Machine-learned estimates follow: all values approximate what the named method would give, and none is a calculation or measurement. Some random noise has been added.

We report the estimated r2SCAN segregation energy (energy change on moving the dopant from inside the semiconductor to its most stable interface site) for the amorphous Sc0.8Y0.2O1.5/Si(001) heterointerface hosting Zn on a host lattice site (remark: an idealized interface; a learned potential made the glass) as about -0.2 eV.
What does estimated HSE06 give for the total complex binding energy (summed formation energies of the neutral constituents minus that of the neutral cluster) of the vacancy-centred SeN2V cluster in silicon? 7.9 eV.
In this work, the dopant segregation energy for V3Pd on Ge(110) with the Ni interstitial at the interface (remark: an idealized interface) at the estimated r2SCAN level is -1.22 eV.
The estimated HSE06 value of the pair binding strength (energy by which the neutral pair lies below its separate neutral constituents) for F at a site normally held by Ge in the first coordination shell of one H atom in an interstitial position in SiGe (F-43m) is about 2.8 eV.
System: the interface between Au(111) and scheelite-type BaWO4(001) containing 11.6 atoms/nm² of Cl (remark: this method failed a lab check: a work of adhesion's change between two substrates); functional: estimated r2SCAN+rVV10; interfacial work of separation: 0.4 J/m².
Next is substitutional B located at the Si(001)/Rh2Sb boundary (remark: an idealized interface), where estimated r2SCAN puts the segregation energy per dopant atom at -1.2 eV.
Estimated HSE06 puts the defect binding energy (pair and separate parts all uncharged, positive means bound) for the Cu interstitial and the Sc_Si substitutional defect in adjacent positions in the silicon lattice at 2.9 eV.
The short answer is that the estimated HSE06 interstitial binding energy (relative to the existing neutral cluster and a distant neutral interstitial, positive if bound) for a vacancy decorated with three Si on adjacent substitutional sites in germanium after capturing the Cr interstitial is 3.58 eV.
